a-Al2O3–crystalline Tc3Ta interface, interfacial oxygen 2 nm⁻²
functional: ML-r2SCAN
remark: a learned potential made the glass; this method failed a lab check
eWF: 4.43 eV

CdHf on amorphous ZrO2
functional: ML-r2SCAN
remark: a learned potential made the glass; this method failed a lab check
eWF: 3.68 eV

a-SiO2–Au3Ca interface
functional: ML-r2SCAN
remark: a learned potential made the glass; this method failed a lab check
eWF: 3.40 eV

a-ZrO2–crystalline Zr3TaC4 interface, interfacial oxygen 4.5 nm⁻²
functional: ML-r2SCAN
remark: a learned potential made the glass; this method failed a lab check
eWF: 3.53 eV